Estimates, from a fitted model

ML-estimated band gap [electron volts]:
Fe0.05Ga1.95O3, 4.46
Si0.97Pb0.03, 0.84
tetragonal Ba1.94Ca0.06NiSO6 (I4/m, tetragonal), 3.85
Lu0.35Yb0.65VO4, 3.67
RbInSe0.75S2.25O8, 4.26
Cs2SbIrI9, 1.49
cubic Sn1.03Te0.95S0.05 (Fm-3m, cubic), 0.23
Yb3SmSe6, 1.23
Na5Ti2SNO8, 3.67
Rb2HgSe2, 2.63
Nd2.4Lu0.6WCl3O6, 3.53
Mn2V1.8P0.2O7, 1.96
Ca3Yb2I2O5, 3.25
SmAgSO, 2.51
Rb0.12Sr2Tl1.88O5, 2.28
ZnAl2SeS3, 3.88